Estimated by a model fitted to DFT

At the ML-r²SCAN level, interstitial La (Laᵢ) diffusion in gallium(III) antimonide (charge state +3) shows a migration barrier of 1.35 eV.
At the surrogate HSE06 level, interstitial Re (Reᵢ) diffusion in wurtzite beryllium monoxide (charge state +1) shows a migration barrier of 2.18 eV.
At the ML-HSE06 level, Ag on Si's site next to interstitial N in β-Si3N4 (P63/m) shows a binding energy (positive if they attract) (Fermi level at the conduction band's bottom) of -3.66 eV.
According to ML-predicted HSE06, interstitial Fe next to interstitial Fe in cubic BAs (F-43m) (remark: shallow levels aren't counted) has a transition level above valence band (+2/+1) of 0.46 eV.
At the surrogate HSE06 level, Ag on Zn's site next to a vacancy of Zn in wurtzite ZnO (P63mc) shows a binding energy (positive if they attract) (Ag_Zn(-1) + v_Zn(-2) → Ag_Zn–v_Zn(-3)) of -0.77 eV.
According to ML-r²SCAN, interstitial Pd (Pdᵢ) diffusion in aluminium arsenide (charge state +2) has a migration barrier of 0.71 eV.
According to ML-HSE06, the Cd_Ga-Nᵢ complex in gallium mononitride (remark: shallow levels aren't counted) has a transition level below conduction band (+2/+1) of 2.41 eV.
At the ML-estimated HSE06 level, the As_Ga-La_Ga complex in gallium monoarsenide (remark: shallow levels aren't counted) shows a transition level above valence band (+2/+1) of 0.52 eV.
At the surrogate HSE06 level, the Be_Hf-Cᵢ complex in baddeleyite-type hafnium(IV) oxide (remark: shallow levels aren't counted) shows a transition level above valence band (+2/0) of 3.32 eV.
At the ML-estimated HSE06 level, the Br_Si-Zn_Si complex in elemental silicon (remark: shallow levels aren't counted) shows a transition level above valence band (+1/0) of 0.92 eV.
At the ML-predicted HSE06 level, the In_Zr-Ti_Zr complex in ordered Hf₀.₅Zr₀.₅O₂ (Pc) (ordered alloy structure) shows a binding energy (positive if they attract) (between neutral defects) of 0.2 eV.
At the estimated r²SCAN level, migration of the Nb_Y–V_Y pair in bixbyite yttrium sesquioxide (charge state -2) shows a migration barrier of 3.17 eV.
At the ML-HSE06 level, Mg on Si's site next to interstitial N in 4H-SiC (P63mc) shows a binding energy (positive if they attract) (Fermi level at the conduction band's bottom) of -0.56 eV.
According to estimated HSE06, the In_Al-W_Al complex in aluminium nitride has a binding energy (positive if they attract) (In_Al(0) + W_Al(0) → In_Al–W_Al(0)) of 0.06 eV.
At the ML-predicted HSE06 level, the Cd_Zn-Si_Zn complex in indium gallium zinc oxide (P2/m) (ordered alloy structure) shows a binding energy (positive if they attract) (Fermi level at the valence band's top) of -0.06 eV.
At the ML-estimated HSE06 level, the O_S-Beᵢ complex in 2H-moly disulfide shows a binding energy (positive if they attract) (O_S(0) + Be_i(+1) → O_S–Be_i(+1)) of 0.43 eV.